Surrogate-model predictions

We ran surrogate HSE06 on an extra, interstitial hydrogen atom beside carbon in place of one oxygen atom in wurtzite ZnO (remark: shallow levels aren't counted) and found that its ε(+1/0) − E_V is 1.02 eV.
When a Hf atom at an interstitial site beside W replacing a Hf atom in monoclinic HfO2 is calculated with ML-HSE06 (remark: shallow levels aren't counted), the thermodynamic charge transition level (+4/+3) from the valence band is 3 eV.